Estimates for ideal, clean interfaces

compound	method	work of interfacial separation [J m⁻²]
I41/amd WB(001) on P-62m Pt2Ge(10-10)	estimated r2SCAN+rVV10	3.58
IrO2(110) (P4_2/mnm)/TaP(101) (I4_1md) interface	estimated r2SCAN+rVV10	3.05